Machine-learning estimates, not calculations

I on O's site next to Sr on Hf's site in HfZrO4 (Pc) (an ordered alloy) was studied in ML-predicted HSE06, where its binding energy (positive if they attract) (I_O(+3) + Sr_Hf(+1) → I_O–Sr_Hf(+4)) equals 1.39 eV.
Within ML-estimated HSE06, a complex of Ca substituting for Al and substitutional Sn on the Al sublattice in θ-Al2O3 (remark: shallow levels aren't counted) is found to have a E(+2/+1) − E_VBM of 0.06 eV.
Nb on C moving with a neighbouring V_C [+2] in SiC (P63mc) (4H) was studied in ML-estimated r2SCAN, where its long-range migration barrier equals 5.49 eV.
Substitutional In on the Zr site directly beside one Ca atom in place of a host Zr atom in baddeleyite (ZrO2) was studied in ML-predicted HSE06 (remark: shallow levels aren't counted), where its transition level above valence band (-1/-3) equals 1.67 eV.